Machine-learning estimates, not calculations

| Formula | Symmetry | Case | Method | Migration barrier [eV] |
|---|---|---|---|---|
| 3C-carborundum | F-43m | titanium interstitial migration, q = 0 | ML-estimated r2SCAN | 2.32 |
| monoclinic hafnium(IV) oxide | P21/c | arsenic interstitial migration, q = +5 | ML-estimated r2SCAN | 2.86 |
| tetragonal zirconium(IV) oxide | P42/nmc | niobium interstitial migration, q = +5 | estimated r2SCAN | 2.97 |
| α-quartz germanium(IV) oxide | P3121 | niobium interstitial migration, q = +3 | ML-HSE06 | 1.63 |
| ZnSe | F-43m | Pd migration by the interstitial mechanism, zinc-blende, charge +1 | ML-predicted r2SCAN | 0.2 |
| Al2O3 | C2/m | Fe migration by the interstitial mechanism, θ-phase, charge +2 | ML-estimated HSE06 | 0.59 |
| wurtzite aluminium nitride | P63mc | phosphorus interstitial migration, q = +3 | ML-r2SCAN | 1.5 |
| cuprite red copper oxide | Pn-3m | lanthanum interstitial migration, q = +3 | surrogate HSE06 | 0.86 |